Properties predicted by machine learning for known or invented materials (not calculations).

We ran an ML model of the study of adsorption in HSE06+D4 (starting from r2SCAN+rVV10's structures) on the (20-25) face of titanium tin nitride (Ti2Sn2N) (R-3m, #166) and found that its energy of adsorption of sulfur from D4-corrected HSE06 is -1.77 eV.
When AgTaO3/BaSn0.25Ge0.75O3 on KTaO3(001) is calculated with an ML model of a dielectric-dependent hybrid + spin-orbit coupling (remark: this method failed a lab check), the conduction band offset of BaSn0.25Ge0.75O3 with respect to AgTaO3 is -2.06 eV.